Estimates, from a fitted model

# ML-estimated band gap [eV]; ML-estimated high-frequency permittivity; ML-estimated bulk modulus [GPa]; ML-estimated formation enthalpy per atom [eV/atom]; ML-estimated volume per atom [Å³]
PbBr₀.₈Cl₀.₂F = 4.09 4.67 42.8 -1.74 21.7
Ge₂MgO₈Sr₃ = 5.38 3.21 104 -2.83 13.57
Si0.93Sb0.07 = 0.88 13.1 84 0.00 20.9
CuGa₂S₄Tl = 2.17 6.3 61 -0.74 21.7
Cu₁.₈₅Zn₁.₀₆Sn₀.₅₁Ge₀.₅₁S₄.₀₇ = 1.73 7.0 76 -0.58 19.41
CuPbPS (R3m) = 0.98 11.7 61 -0.27 21.5
Al₂Ca₃Cl₂O₅ = 6.15 3.14 94 -3.28 14.36
CeAs₀.₀₂P₀.₉₈O₄ = 4.22 3.09 125 -3.37 12.55
Te0.68Pb0.8Ge0.2Se0.32 = 0.31 26.6 40.2 -0.36 30.7
ClIn₂Pr₃Se₇ = 1.69 7.9 56 -1.63 25.8
GeInNaS₄ = 2.98 4.58 24.2 -0.82 25.0
K₃PSe₁₁Ta₂ = 1.67 5.8 17.8 -0.82 28.2
orthorhombic HgSe₂ (Pnnm, orthorhombic) = 1.25 11.5 44.1 -0.15 25.6
Cu₂NbRbTe₄ = 1.29 7.2 20.1 -0.53 30.8
Yb₀.₉₆Fe₀.₀₄Te = 1.55 7.8 45.6 -1.71 31.9
Zn₀.₉₉Ni₀.₀₁Re₂O₈ = 4.06 3.42 28.7 -1.63 16.16
I₃Ta = 0.56 7.2 18.6 -0.54 33.8
MgS₂Te = 1.73 7.2 34.0 -0.77 23.7
CuAlSiSe₃.₉₆Te₀.₀₄ = 2.67 6.6 51 -0.69 22.7
O₁₄SeTe₄Tm₂ = 3.86 4.12 52 -1.83 14.54
ZnGa₁.₉₇In₀.₀₃Te₄ = 1.63 8.7 36.0 -0.48 29.8
As₂Rh₂Se₁₁YYb = 0.88 11.8 47.1 -0.77 23.2
As₄BaCd₃Sr₂ = 0.77 10.9 47.0 -0.90 27.4
FeSbSe₃ = 0.61 13.1 31.8 -0.31 23.7
Tb5HfH5C5Br11 = 2.56 4.16 23.7 -1.25 22.0
Cu₁.₇₆Ni₀.₂₄O = 2.41 6.8 118 -0.66 12.44
CuO₄ScZn₂ = 3.15 4.43 145 -2.22 12.27
GaSe2 = 1.96 7.3 29.6 -0.61 25.5
RbSmTe₄Zr = 0.76 8.1 25.1 -1.36 36.2
DyGe₂I₇ = 2.29 6.1 16.3 -0.75 38.7
RbIn3Se5 = 2.09 5.5 20.2 -0.83 30.9
Ag₂BaSnTe₄ = 0.88 9.2 27.7 -0.64 32.8